Estimated by a model fitted to DFT

{"formula": "tetragonal Sr2Nb5O9(001) on a tetragonal BaCu2O2(001) substrate", "xc": "surrogate r2SCAN+rVV10", "remark": "this method failed a lab check: work of separation", "separation work [J/m^2]": 1.96}
{"formula": "Ccce AuSn4(001) on Fm-3m ThN(111)", "xc": "surrogate r2SCAN+rVV10", "separation work [J/m^2]": 2.26}
{"formula": "tetragonal Hf3Si2(100) on a SiO2(100) [I-42d] substrate", "xc": "surrogate r2SCAN+rVV10", "remark": "this method failed a lab check: work of separation", "separation work [J/m^2]": 2.97}
{"formula": "orthorhombic Cu2SnTe3(121) on a tetragonal TaO2(101) substrate", "xc": "surrogate r2SCAN+rVV10", "separation work [J/m^2]": 1.17}
{"formula": "tetragonal CuGaSe2(101) on a rhombohedral SrCN2(11-20) substrate", "xc": "surrogate r2SCAN+rVV10", "separation work [J/m^2]": 0.84}
{"formula": "tetragonal V5Si3(100) on a cubic CsF(100) substrate", "xc": "surrogate r2SCAN+rVV10", "remark": "this method failed a lab check: work of separation", "separation work [J/m^2]": 0.96}
{"formula": "trigonal CaIr2P2(10-10) on a rhombohedral RbNdO2(0001) substrate", "xc": "surrogate r2SCAN+rVV10", "separation work [J/m^2]": 0.72}
{"formula": "P6/mmm TiB2(10-11) on Pm-3m VTc(110)", "xc": "surrogate r2SCAN+rVV10", "separation work [J/m^2]": 5.2}
{"formula": "hexagonal Pr(0001) on a tetragonal CuAlS2(110) substrate", "xc": "surrogate r2SCAN+rVV10", "remark": "this method failed a lab check: work of separation", "separation work [J/m^2]": 1.82}
{"formula": "Cmcm YGe3(021) on Cmcm DyCl3(001)", "xc": "surrogate r2SCAN+rVV10", "remark": "this method failed a lab check: work of separation", "separation work [J/m^2]": 0.46}
{"formula": "tetragonal CoSn2(100) on a cubic YIr2(111) substrate", "xc": "surrogate r2SCAN+rVV10", "separation work [J/m^2]": 2.97}
{"formula": "La(111) coating on zinc blende-structured BN(110)", "xc": "surrogate r2SCAN+rVV10", "remark": "this method failed its lab check", "ideal work of separation (W_sep) [J/m^2]": 1.77}
{"formula": "cubic Cu(111) on a tetragonal TaP(101) substrate", "xc": "surrogate r2SCAN+rVV10", "separation work [J/m^2]": 3.07}
{"formula": "Y(0001) coating on NiSi(011)", "xc": "surrogate r2SCAN+rVV10", "remark": "this method has passed no lab check, and failed one on pairs that react", "ideal work of separation (W_sep) [J/m^2]": 3.46}
{"formula": "Pm-3m ScPt(111) on Pm-3m Cu3Au(111)", "xc": "surrogate r2SCAN+rVV10", "separation work [J/m^2]": 2.89}
{"formula": "Ca(111) coating on KBr(001)", "xc": "surrogate r2SCAN+rVV10", "remark": "this method failed a lab check: a work of adhesion's change between two substrates", "ideal work of separation (W_sep) [J/m^2]": 0.22}
{"formula": "orthorhombic BeAl2O4(010) on a cubic LuNiSb(110) substrate", "xc": "surrogate r2SCAN+rVV10", "separation work [J/m^2]": 1.1}
{"formula": "hexagonal WN(0001) on a tetragonal MoO2(001) substrate", "xc": "surrogate r2SCAN+rVV10", "separation work [J/m^2]": 3.65}
{"formula": "trigonal PtSe2(0001) on a trigonal CaIr2P2(0001) substrate", "xc": "surrogate r2SCAN+rVV10", "remark": "this method failed a lab check: work of separation", "separation work [J/m^2]": 1.11}
{"formula": "tetragonal Hf3Si2(100) on a cubic ScAl3(100) substrate", "xc": "surrogate r2SCAN+rVV10", "separation work [J/m^2]": 3.06}
{"formula": "orthorhombic MoP2(010) on an orthorhombic ZnO2H2(001) substrate", "xc": "surrogate r2SCAN+rVV10", "remark": "this method failed a lab check: work of separation", "separation work [J/m^2]": 1.09}
{"formula": "TiAl(101) coating on IrO2(110)", "xc": "surrogate r2SCAN+rVV10", "remark": "this method has passed no lab check, and failed one on pairs that react", "ideal work of separation (W_sep) [J/m^2]": 4.64}
{"formula": "Cmmm Ta5B6(010) on Ibam Ba2ZnBi2(010)", "xc": "surrogate r2SCAN+rVV10", "remark": "this method failed a lab check: work of separation", "separation work [J/m^2]": 1.53}
{"formula": "orthorhombic CuSbS2(001) on a cubic LaN(100) substrate", "xc": "surrogate r2SCAN+rVV10", "separation work [J/m^2]": 1.14}